Estimates for ideal, clean interfaces

With ML-estimated r²SCAN+rVV10, we obtain for Ti3AlC(100) [Pm-3m] grown on V3S(100) [I-42m] an ideal work of separation of 3.4 J/m2.

Calculations on Pd2B(110) [Pnnm] grown on BaTiF6(11-20) [R-3m] with ML-estimated r²SCAN+rVV10 (remark: this method failed a lab check: work of separation) yield an ideal work of separation of 0.4 J/m2.

Calculations on HfO2(110) [Pca21] grown on K3AuO(110) [Pm-3m] with ML-estimated r²SCAN+rVV10 yield an ideal work of separation of 0.8 J/m2.

Calculations on ZrSi(010) [Cmcm] grown on Co2MnSn(100) [Fm-3m] with ML-estimated r²SCAN+rVV10 yield an ideal work of separation of 4 J/m2.

Calculations on P-6m2 TaN(11-20) on P63/mmc Zr3Al3C5(0001) with ML-estimated r²SCAN+rVV10 yield an ideal work of separation of 3.3 J/m2.

Calculations on SrZnF4(001) [I41/a] grown on Ba2HfS4(001) [I4/mmm] with ML-estimated r²SCAN+rVV10 yield an ideal work of separation of 0.6 J/m2.

With ML-estimated r²SCAN+rVV10, we obtain for Au(110) [Fm-3m] grown on W2B(211) [I4/mcm] an ideal work of separation of 3.3 J/m2.

With ML-estimated r²SCAN+rVV10, we obtain for TmAu(111) [Pm-3m] grown on ZrPtGe(001) [Pnma] an ideal work of separation of 3.1 J/m2.

With ML-estimated r²SCAN+rVV10, we obtain for Pnma Pt3Ge2(001) on I41/amd Mo2N(100) an ideal work of separation of 2.4 J/m2.

With ML-estimated r²SCAN+rVV10, we obtain for PbTi3O7(001) [P21/m] grown on ZnO(0001)A [P63mc] an ideal work of separation of 1.2 J/m2.

With ML-estimated r²SCAN+rVV10, we obtain for FePt(101) [P4/mmm] grown on C(111) [Fd-3m] (remark: this method failed a lab check: work of separation) an ideal work of separation of 3.7 J/m2.

Calculations on Mo3Ge(100) [Pm-3n] grown on Al(100) [Fm-3m] with ML-estimated r²SCAN+rVV10 yield an ideal work of separation of 3.8 J/m2.

With ML-estimated r²SCAN+rVV10, we obtain for NbB(010) [Cmcm] grown on RbPrSe2(10-14) [R-3m] (remark: this method failed a lab check: work of separation) an ideal work of separation of 1.5 J/m2.

Calculations on the Re(0001)/NaTaO3(001) interface with ML-estimated r²SCAN+rVV10 (remark: this method failed a lab check: a work of adhesion's change between two substrates) yield an ideal work of separation of 1.2 J/m2.

Calculations on P63/mmc ScTe(10-10) on P63/mmc SrIn2P2(0001) with ML-estimated r²SCAN+rVV10 (remark: this method failed a lab check: work of separation) yield an ideal work of separation of 0.9 J/m2.

Calculations on ZrW2(110) [Fd-3m] grown on NdAlO3(11-20) [R-3c] with ML-estimated r²SCAN+rVV10 (remark: this method failed a lab check: work of separation) yield an ideal work of separation of 2.6 J/m2.

With ML-estimated r²SCAN+rVV10, we obtain for AgCl(100) [Fm-3m] grown on AlAs(100) [F-43m] an ideal work of separation of 1.4 J/m2.

Calculations on P21/c HfO2(10-1) on P-3m1 MgAl2C2(10-11) with ML-estimated r²SCAN+rVV10 yield an ideal work of separation of 1.8 J/m2.

Calculations on Au(100) [Fm-3m] grown on TaRu(110) [P4/mmm] with ML-estimated r²SCAN+rVV10 yield an ideal work of separation of 3.8 J/m2.

Calculations on Pd3Sn(110) [Pm-3m] grown on SrRuO3(010) [Pnma] with ML-estimated r²SCAN+rVV10 yield an ideal work of separation of 2.1 J/m2.

With ML-estimated r²SCAN+rVV10, we obtain for NaCl(100) [Fm-3m] grown on Lu2Si2O7(110) [C2/m] an ideal work of separation of 0.6 J/m2.

With ML-estimated r²SCAN+rVV10, we obtain for P6222 NbSi2(10-11) on Pnma Ca2Si(001) (remark: this method failed a lab check: work of separation) an ideal work of separation of 2 J/m2.

Calculations on Al4C3(0001) [R-3m] grown on LaGaO3(110) [Pnma] with ML-estimated r²SCAN+rVV10 yield an ideal work of separation of 1.2 J/m2.

Calculations on Al(110) [Fm-3m] grown on Ge(100) [Fd-3m] with ML-estimated r²SCAN+rVV10 (remark: this method failed a lab check: work of separation) yield an ideal work of separation of 2.1 J/m2.